{"compound": "SrₓPb₁₋ₓSnO₃ (x = 0.5)/PbTiO₃ heterojunction, (001) orientation, at the in-plane lattice constant of SrSnO₃", "method": "an ML model of a dielectric-dependent hybrid with spin–orbit coupling", "remark": "this method failed a lab check", "electron barrier from the first layer into the second layer [eV]": -0.34}